Machine-learning estimates for real and hypothetical materials (not first-principles results)

ML-r2SCAN gives LaBi(AsO4)2 (space group I-4) an energy offset between the first and second valence bands of 0.286 eV. ML-r2SCAN predicts that CsCdHfF7 (space group Cmcm) has an energy offset between the first and second valence bands of 0.000 eV. ML-r²SCAN+rVV10 predicts that Bi2H12C7N2O5 (space group P21) has an energy offset between the first and second valence bands of 0.022 eV. ML-r²SCAN+rVV10 gives C16H17FO (space group P-1) an energy offset between the first and second valence bands of 0.040 eV. ML-r2SCAN gives Cs2K2IrO4 (space group C2/m) an energy offset between the first and second valence bands of 0.297 eV. ML-r2SCAN predicts that La2ZrN2Se2 (space group I4/mmm) has an energy offset between the first and second valence bands of 0.001 eV. ML-r2SCAN gives BaVO2(SbO4) (space group P21/c) an energy offset between the first and second valence bands of 0.000 eV. ML-r²SCAN+rVV10 gives AlC3NO2Br5 (space group Cm) an energy offset between the first and second valence bands of 0.134 eV.